Neural-network predictions for possibly hypothetical materials.

* cubic Al$_{8}$As$_{7}$N [F$\bar{4}$3m], T = 300 K: ML-r2SCAN meta-GGA frequency at 50% cumulative lattice thermal conductivity 61.7 cm-1
* hexagonal Nb$_{3}$S$_{4}$(11$\bar{2}$0)/zircon-type HfSiO$_{4}$(101), coincidence cell 2: ML-r2SCAN+rVV10 minimum atom–atom distance between film and substrate 2.26 Å
* Ca3Lu2WC6 [C2/m]: ML-r2SCAN meta-GGA imaginary part of the interband dielectric function at 1.25 eV 12.0
* SiY2Cu3Sc3 [P31m]: ML-r2SCAN meta-GGA small-sphere absorption in water over the 700–1350 nm range 6.24 μm²/μm³
* hexagonal AlS$_{2}$ [P6$_{3}$/mmc], T = 300 K: ML-r2SCAN meta-GGA isochoric heat capacity per unit volume 1.80 MJ/(m³ K)
* triclinic Pt$_{15}$H$_{9}$I$_{3}$At$_{2}$O$_{4}$S [P$\bar{1}$]: ML-r2SCAN+rVV10 shifted to the HSE06 gap estimated absorption onset relative to the band gap 0.250 eV
* orthorhombic ordered CdTe$_{0.75}$S$_{0.25}$ [Pmm2], T = 300 K: ML-r2SCAN+rVV10 percentage contribution of tunneling to thermal conductivity 2.7
* orthorhombic K$_{2}$MgCl$_{3}$F [Immm]: ML-r2SCAN meta-GGA electron density-of-states effective mass 0.46 m₀